Properties predicted by machine learning for materials that may not exist (not calculations)

Q: What does ML-r2SCAN give for Mg4Zn7Si2Pd6Pt5 (space group Immm, no. 71)?
A: The Young's modulus is 126 GPa.

Task: estimate the ML-r2SCAN result for Li2MgCl4 (space group Pbam, no. 55) (absolute temperature 300 K).
Answer: wavenumber below which vibrational modes carry 50% of the heat current 64.8 cm^-1

Task: estimate the ML-r2SCAN result for Nb6GaRu5 (space group C2/m, no. 12).
Answer: real dielectric function ε1(633 nm) 6.2

Task: estimate the ML-r2SCAN result for NbRhZn2 (space group Pmmn, no. 59).
Answer: electronic DOS g(EF) 0.283 per eV per atom

Task: estimate the ML-r2SCAN result for CaIn2C2 (space group P-3m1, no. 164) (absolute temperature 300 K).
Answer: four-phonon percentage of the total scattering rate of heat-carrying phonons 7.6

Task: estimate the ML-r2SCAN result for TaSb (space group Cccm, no. 66).
Answer: imaginary part of the dielectric constant due to interband transitions at 5 eV 15.0

Q: What does ML-r²SCAN+rVV10 give for AgY5Te8 (space group F-43m) (at 300 K)?
A: The wavenumber below which vibrational modes carry 50% of the heat current is 20.9 cm^-1.

Q: What does ML-r2SCAN give for Sr3Ca2Y3 (space group Amm2, no. 38)?
A: The lowest free-carrier plasma energy is 1.02 eV.

Q: What does ML-r²SCAN+rVV10 and r²SCAN give for W3Se2S4 (space group P-6m2, no. 187)?
A: The hydrostatic d coefficient magnitude is 0.00 pC/N.

Q: What does ML-r2SCAN give for NaCaN (space group Pnma, no. 62)?
A: The phonon contribution to the Helmholtz free energy (T = 50 K) is 46.1 meV atom⁻¹.

Q: What does ML-r2SCAN give for YSc2Mg3 (space group P4/mmm, no. 123)?
A: The elastic modulus c33 is 64 GPa.

Q: What does ML-r2SCAN give for Y3NiRh2Al3 (space group P-62m)?
A: The solar-weighted absorptance of an optically thick sample is 39.2 %.

Q: What does ML-r2SCAN give for SrLaGdO4 (space group I4mm)?
A: The highest long-wavelength LO phonon frequency ωLO is 609 cm^-1.

Task: estimate the ML-r²SCAN+rVV10 result for Sr2Bi2O2Te3 (space group C2/m).
Answer: isochoric specific heat capacity (298 K) 0.207 J/g·K

Q: What does ML-r²SCAN+rVV10 with HSE06 band edges give for AlF3 (10-14) (R-3c) grown on Sb2Te2Se (0001) (R-3m)?
A: The conduction band offset (AlF3 relative to Sb2Te2Se) is 1.97 eV.

Q: What does ML-r2SCAN give for Ti22NbPb7N9 (space group Pm-3m, no. 221)?
A: The electronic DOS g(EF) is 0.64 per eV per atom.